Estimates for ideal, clean interfaces

At the ML-r²SCAN+rVV10 level, P6₃/mmc Ti₂AlN(0001) deposited on Pnma molybdenum digermanide (100) shows a work of separation W_sep of 4.2 J/m².

According to ML-r²SCAN+rVV10, Ima2 Ba2In2O5(100) on F-43m GaSb(100) has a work of separation W_sep of 3.2 J/m².

At the ML-r²SCAN+rVV10 level, P6₃/mmc titanium silicon carbide (0001) deposited on P6₃/mmc Zr₂InN(0001) shows a work of separation W_sep of 4.5 J/m².

At the ML-r²SCAN+rVV10 level, the interface between tantalum(110) and osmium diboride (210) (ruthenium diboride structure) (remark: this method has passed no lab check, and failed one on pairs that react) shows a work of separation W_sep of 5 J/m².

At the ML-r²SCAN+rVV10 level, Pnma Ir₂Si(010) deposited on P6₃/mmc AlTi₄N₃(0001) shows a work of separation W_sep of 6 J/m².

According to ML-r²SCAN+rVV10, P4/mmm NbRu(110) deposited on I4/mcm pentatungsten trisilicide (101) has a work of separation W_sep of 4.7 J/m².

According to ML-r²SCAN+rVV10, P63/mmc Nb2AlC(0001) on Fm-3m Pd(111) has a work of separation W_sep of 5.5 J/m².

At the ML-r²SCAN+rVV10 level, Fm3̄m scandium antimonide (100) deposited on Fm3̄m barium magnesium tungstate (100) (remark: this method failed a lab check: work of separation) shows a work of separation W_sep of 1.4 J/m².

According to ML-r²SCAN+rVV10, P3₁21 selenium(101̄0) deposited on Pmc2₁ ScAlN₂(010) [wurtzite (10-10)] has a work of separation W_sep of 1.1 J/m².

According to ML-r²SCAN+rVV10, the interface between aluminum(111) and VSi-terminated trivanadium silicide (001) (A15 structure) (remark: this method has passed no lab check, and failed one on pairs that react) has a work of separation W_sep of 3.2 J/m².

At the ML-r²SCAN+rVV10 level, P6̄m2 zirconium monotelluride (101̄1) deposited on Pnma titanium monoboride (001) shows a work of separation W_sep of 2.9 J/m².

According to ML-r²SCAN+rVV10, the interface between AgMg(110) and yttrium disilicate (110) (thortveitite structure) (remark: this method failed a lab check: a work of adhesion's change between two substrates) has a work of separation W_sep of 1.1 J/m².